Estimates from a network trained on simulations for possibly hypothetical materials:

Q: What does ML-DFT-r2SCAN give for RuMo15 [Cmmm]?
A: The interband imaginary permittivity ε″ at 0.75 eV is 49.4.

Q: What does ML-r2SCAN+rVV10 give for TiTeS [C2/m]?
A: The interband imaginary permittivity ε″ at 0.75 eV is 14.6.

Task: estimate the ML-DFT-r2SCAN result for Nb2Fe3Cu4Ge3Au3 [P63/mmc].
Answer: interband imaginary permittivity ε″ at 0.75 eV 53

Task: estimate the ML-DFT-r2SCAN result for TlMgPd2Ga2 [P-3m1].
Answer: interband imaginary permittivity ε″ at 0.75 eV 41.4